Surrogate-model predictions

Task: estimate the estimated r²SCAN+rVV10 result for fluorite-type PtIn₂ (110) covered by anti-ThCr2Si2-type La₂BiO₂ (103).
Answer: W_sep 1.12 J/m^2